Within ML-r²SCAN with HSE06 band edges, a N atom occupying a S lattice site (N_S) in BiTlIr2S6 (P21/m) (remark: further charges may be stable) is found to have a (0/1−) charge transition level above the VBM of 0.2 eV. Within ML-r²SCAN with HSE06 band edges, an In atom occupying a Ho lattice site (In_Ho) in NaHoO2 (C2/c) (remark: further charges may be stable; 4f levels left out) is found to have a (0/1−) charge transition level above the VBM of 5.1 eV. Sn on As's site in Sr3B2As4 (C2/c) was studied in ML-HSE06 hybrid DFT (remark: further charges may be stable), where its (0/1−) charge transition level above the VBM equals 0.8 eV. Within ML-r²SCAN+rVV10 with HSE06 band edges, a Sb atom occupying a Te lattice site (Sb_Te) in BaAgTeF (P4/nmm) (remark: further charges may be stable) is found to have a (0/1−) charge transition level above the VBM of 0.8 eV.